Provenance: each value below was estimated by a machine-learned model emulating the named method, and none was calculated or measured. Some random noise has been added.

Q: What is the estimated HSE06 pair dissociation energy (energy needed to split the neutral pair into isolated neutral defects) for substitutional Ba on the Si site with the Sc-on-Ge substitution as its nearest neighbour in SiGe? A: 2.5 eV.
Entry for the complex formed when O at an interstitial site joins a single As2V defect in germanium: estimated HSE06 attachment energy (one extra neutral interstitial joining a neutral cluster, positive if bound) = 1.5 eV.
System: an extra Nb atom between lattice sites as a nearest neighbour of Cr occupying one Ge site in Ge; functional: estimated HSE06; binding energy (separated minus paired, all defects neutral): 2.7 eV.
Checked the estimated HSE06 binding energy (neutral pair relative to its separate neutral parts, positive if bound) for one Ru atom in an interstitial position as a nearest neighbour of one Zn atom in an interstitial position in germanium and got about 1.5 eV.
For the Mn interstitial held at the N4V cluster in Ge (Fd-3m), estimated HSE06 gives the interstitial detachment energy (cost of moving the added interstitial far from the cluster, all species neutral) as 1.25 eV.
Within estimated HSE06, the binding energy (drop in energy from two distant neutral defects to one neutral pair) for substitutional Sb on the Si site immediately neighbouring Nb occupying one Si site in silicon comes to about 1.0 eV.
According to estimated HSE06, the neutral complex binding energy for one Ru atom in an interstitial position with Al at a site normally held by Si as its nearest neighbour in silicon equals 1.7 eV.
This section concerns S occupying one Ge site as a nearest neighbour of an interstitial W atom in SiGe, ordered as zinc blende (the real alloy is random), whose neutral-pair binding energy (positive when the pair is more stable than its separate neutral parts) in estimated HSE06 is 1.3 eV.
Our estimated HSE06 estimate of the full dissociation energy (cost of separating the cluster into a vacancy and individual dopants, all neutral) for a vacancy decorated with three As and one P on adjacent substitutional sites in germanium is about 6.2 eV.
Checked the estimated HSE06 total cluster binding energy for a single Al3MgV defect in Si (Fd-3m) (remark: all defects neutral) and got about 5.51 eV.
For a single Sc atom replacing Ge next to Ag occupying one Si site in SiGe (F-43m) (remark: all defects neutral), the defect-pair binding energy at the estimated HSE06 level of theory is about 1.51 eV.
The predicted pair binding energy (energy of the isolated neutral defects minus that of the neutral pair) for a complex of an interstitial Ta atom and F substituting for Ge at nearest-neighbour separation in SiGe, using estimated HSE06, is 2.5 eV.
What does estimated HSE06 give for the interstitial binding energy (relative to the existing neutral cluster and a distant neutral interstitial, positive if bound) of the complex formed when interstitial Ti joins a cluster of three P substituted next to a vacancy in Ge (Fd-3m)? 3.4 eV.
When a defect pair in Ge with the Ta_i defect next to a single Al atom replacing Ge is treated with estimated HSE06, the pairing energy (isolated neutral defects minus neutral pair, positive if bound) is 1.1 eV.
Q: What is the estimated HSE06 binding energy for Ba substituting for Si adjacent to an interstitial Na atom in SiGe (remark: all defects neutral)? A: 2.28 eV.
System: silicon containing an interstitial vanadium atom attached to a complex of one vacancy and three B on adjoining lattice sites; functional: estimated HSE06; incremental binding energy (separate cluster and interstitial minus the combined complex, all neutral): 3.69 eV.
Next is the Fe interstitial and an extra Zn atom between lattice sites on neighbouring sites in SiGe, ordered as zinc blende (the real alloy is random), where estimated HSE06 puts the pair dissociation energy (energy needed to split the neutral pair into isolated neutral defects) at 1.0 eV.
Estimated incremental binding energy (separate cluster and interstitial minus the combined complex, all neutral) for a single Al3V defect in Si after capturing interstitial Zr (estimated HSE06): 2.2 eV.
